Neural-network predictions for real and hypothetical materials (not simulated directly):

When cubic K4ThZrBe2Te8 (No. 215) is calculated with ML-r2SCAN+rVV10 shifted to the HSE06 gap, the predicted absorption onset relative to the band gap is 0.161 eV.
We ran ML-r2SCAN+rVV10 on the SnO(001)/Cu(001) interface and found that its interfacial separation is 2.22 Å.